ML-r²SCAN+rVV10 gives O2 Sb1 Tl1 [P-62c] a mean electron mass of 0.47 m_e.
ML-r²SCAN predicts that a (11-20)-oriented Ag3 Ga1 Zn7 surface [P3m1] has a work function of 4.39 eV.
ML-HSE06 gives Cd2 Ge2 K7 Se20 Tb3 [P2/m] an electronic permittivity of 5.40.
ML-r²SCAN+rVV10 gives Ge4 S8 Se9 Te3 [I-4m2] (at 300 K) an isotopically pure lattice thermal conductivity of 0.66 W/(m K).
ML-r²SCAN predicts that Al1 Mg1 Nd1 O4 [Pnma] has a bulk modulus of 146 GPa.
ML-r²SCAN+rVV10 predicts that amorphous Ag19Ge16S32Se33 (remark: a learned potential made the glass) has a density of 4.67 g/cm³.
ML-r²SCAN gives Sc3InO [Pm-3m] a phonon-limited resistivity at 300 K of 30.3 μΩ cm.
ML-r²SCAN with HSE06 band edges predicts that chlorine replacing oxygen in beta-ZnC2O4 (remark: further charges may be stable) has a transition level above valence band (+1/0) of 3.20 eV.
ML-r²SCAN+rVV10 predicts that BeF2(10-10)/Ba3In2O6(001) (remark: this method failed a lab check) has a work of separation of 1.38 J/m².
ML-r²SCAN with HSE06 band edges predicts that scandium replacing lead in F2 O4 Pb2 S1 [C2/c] (in the growth that favours it most) (remark: further charges may be stable) has a formation energy with Fermi level in mid gap of 1.26 eV.
ML-r²SCAN+U predicts that Al1 Ge1 O5 V1 [P-1] (remark: without LO-TO splitting) has a top optical phonon of 850 cm-1.
ML-HSE06 predicts that beryllium replacing boron in B2 S4 Sr1 [P21/c] (remark: further charges may be stable) has a transition level above valence band (0/-1) of 0.43 eV.
ML-r²SCAN on a learned potential's paths predicts that v_Ba migration in Ba1 Rh1 Zr4 [Pmma] (path: the easiest) has a migration barrier of 0.55 eV.
ML-r²SCAN with HSE06 band edges predicts that Pt5Ga3 on CdTe(001) (remark: this method failed a lab check) has an electron barrier of 0.42 eV.
ML-r²SCAN+rVV10 gives amorphous Ta0.35Al0.33Hf0.32O2.01 (remark: a learned potential made the glass) a Young's modulus of 125 GPa.
ML-DD-RSH-CAM gives manganese replacing gallium in ordered Ga0.25Al1.75O3 [R-3] (remark: further charges may be stable) a transition level above valence band (+1/0) of 3.21 eV.
ML-r²SCAN+rVV10 predicts that monolayer ZrNCl on Ir(111) has a unrelaxed work of separation of 0.38 J/m².
ML-r²SCAN predicts that Pd3B on SiGe(001) has an interface energy of -0.21 J/m².
ML-r²SCAN predicts that Al1 Mn2 O1 [C2/c] has a phonon-limited resistivity at 300 K of 52 μΩ cm.
ML-r²SCAN with hybrid band edges gives the Ge/a-Ti0.8Sc0.2O1.16N0.5 interface (remark: a learned potential made the glass; this method failed a lab check) an electron barrier of 0.86 eV.
ML-r²SCAN+rVV10 predicts that amorphous As21Sb53Sr26 (remark: a learned potential made the glass) has a formation energy of -0.42 eV/atom.
ML-r²SCAN gives Ca2 Ge3 Pt4 V1 [P-4m2] a bulk modulus of 123 GPa.
ML-HSE06+SOC gives the junction between Si and Zr0.21875Sn0.78125 (substrate: Si(001)) (remark: this method failed a lab check) a hole barrier from the first layer into the second of -0.92 eV.
ML-r²SCAN+rVV10 predicts that Al(111) in contact with NbB(010) (CrB type) (remark: this method failed a lab check) has a work of separation of 3.82 J/m².